These calculated values have been blurred a little, so none is exact.

For a system consisting of a film of cubic SrF$_2$(111) on tetragonal Ba$_2$SnO$_4$(001), the approximate r²SCAN+rVV10 with HSE06 band edges conduction band offset (SrF$_2$ relative to Ba$_2$SnO$_4$) is about 0.8 eV.
The approximate HSE06 with spin–orbit coupling data give the valence band offset (AlP$_{0.0625}$Sb$_{0.9375}$ relative to Al$_{0.375}$Ga$_{0.625}$Sb) for the AlP$_{1-x}$Sb$_x$ (x = 0.9375)/Al$_x$Ga$_{1-x}$Sb (x = 0.375) heterojunction on a (110) GaSb substrate as -0.3 eV.
Density functional theory with approximate r²SCAN+rVV10 with HSE06 band edges puts the barrier height Φ$_{Bn}$ for the β-silicon nitride-structured Si$_3$N$_4$(0001)/Rh(111) interface at about 4.09 eV.
Here the association energy (Fermi energy at mid-gap, energy cost of separating the pair) for Sc on Si's site next to Ti on Si's site in 4H-SiC (P63mc) is given by approximate HSE06 as -0.02 eV.
Density functional theory with approximate r²SCAN+rVV10 puts the work of separation for tetragonal Cu$_2$WS$_4$(001) deposited on tetragonal ThCl$_4$(001) at 0.2 J m-2.
We consider Fe on Ga's site next to Hf on Ga's site in β-Ga2O3 (C2/m), for which the approximate HSE06 trap depth E$_c$ − E$_t$ (+/0) is about 1.26 eV.
Result for Si$_{0.75}$Ge$_{0.25}$ on (110) Si with Al substitution for either Ge or Si at the interface (impurity sheet density 1.19×10¹⁴ cm⁻²) (remark: the alloy is an ordered stand-in), approximate r2SCAN level, energy change on moving the impurity from the main interface site to the Si site in the second atomic layer of Si$_{0.75}$Ge$_{0.25}$: 0.0 eV.
With approximate HSE06, the association energy (neutral defects, energy cost of separating the pair) for Ge on C's site next to N on C's site in C (Fd-3m) is about 0.63 eV.
Based on approximate r2SCAN, the change in the band discontinuities ΔE$_v$ and ΔE$_c$ (In$_{0.25}$Ga$_{0.75}$N minus GaN) for As replacing N at the interface between In$_{0.25}$Ga$_{0.75}$N and the GaN(0001) substrate (impurity sheet density 0.71×10¹⁴ cm⁻²) is estimated at -0.03 eV.
Turning to C on O's site next to Ge on In's site in bixbyite In2O3 (Ia-3), the approximate HSE06 association energy (neutral defects, energy cost of separating the pair) amounts to 1.33 eV.
Next is the (In$_{Si}$–F$_{i}$) defect complex in diamond cubic elemental silicon (Fd-3m, #227), where approximate HSE06 puts the association energy (neutral defects, energy cost of separating the pair) at 1.78 eV.
Approximate r2SCAN puts the E$_{mig}$ for 3D diffusion for vacancy-assisted diffusion of substitutional Si on Ga sites in gallium monophosphide (GaP) (F-43m, #216, zinc-blende, q=-2) at about 2.45 eV.
